None of the values below was calculated or measured; each is a machine-learned estimate of what the named method would yield. Some random noise has been added.

For Li on Ge's site next to interstitial Ru in zinc-blende SiGe (F-43m, an ordered alloy), we find the ML-predicted hybrid DFT (HSE06) binding energy (positive if they attract) (between neutral defects) to be 2.41 eV.
At the ML-predicted hybrid DFT (HSE06) level, the binding energy of the complex (neutral pair from neutral constituents, positive means attraction) for a defect pair of a vanadium interstitial defect and a cobalt interstitial defect in diamond cubic silicon (Fd3̄m, no. 227) is 1.3 eV.
Using ML-predicted hybrid DFT (HSE06), we find that the complex binding energy for neutral defects (energy released on pairing) for the $\mathrm{Fe_{Ge}}$–$\mathrm{La_{Ge}}$ pair in zinc-blende SiGe (chemically ordered alloy) is about 1.5 eV.
Within the ML-predicted hybrid DFT (HSE06) approximation, the binding energy (positive if they attract) (between neutral defects) for a pair made of an iron-on-germanium substitution and a gallium-on-germanium substitution (Fe_Ge–Ga_Ge) in zinc-blende Si0.5Ge0.5 (an ordered alloy) takes the value 0.4 eV.
If ML-predicted hybrid DFT (HSE06) is used for a cluster of one B substituted next to a vacancy in diamond cubic Si (#227) with Na at an interstitial site attached, the resulting sequential binding energy (energy with which the preformed neutral cluster holds one further neutral interstitial) is about 3.40 eV.
